Machine-learning estimates, not calculations

1. B2 TbMg(100) on top of orthorhombic NiGe(001): ML-r2SCAN+rVV10 work per unit area to separate the interface into two free surfaces 3.14 J m-2
2. P63/mmc Er(0001) on P63/mmc AuSn(0001): ML-r2SCAN+rVV10 work per unit area to separate the interface into two free surfaces 3.27 J m-2
3. Pm-3m ErMg(110) on Pm-3m NdCd(111): ML-r2SCAN+rVV10 work per unit area to separate the interface into two free surfaces 1.98 J m-2
4. C-ended tungsten carbide-type WC(0001) covered by Ir(001): ML-r2SCAN+rVV10 (remark: this method has passed no lab check, and failed one on pairs that react) reversible work per unit area to separate the interface into two free surfaces 6.07 J m-2
5. Ba(110) on SrMoO3(110) (cubic perovskite structure): ML-r2SCAN+rVV10 (remark: this method has passed no lab check, and failed one on pairs that react) reversible work per unit area to separate the interface into two free surfaces 1.45 J m-2
6. antifluorite Rh<sub>2</sub>P(111) on top of fluorite-type NiSi<sub>2</sub>(111): ML-r2SCAN+rVV10 work per unit area to separate the interface into two free surfaces 3.28 J m-2
7. orthorhombic InS(010) on top of rhombohedral KSmS<sub>2</sub>(10-11): ML-r2SCAN+rVV10 work per unit area to separate the interface into two free surfaces 0.58 J m-2
8. hexagonal AuSn(0001) on top of orthorhombic GeS(100): ML-r2SCAN+rVV10 (remark: this method failed a lab check: work of separation) work per unit area to separate the interface into two free surfaces 0.87 J m-2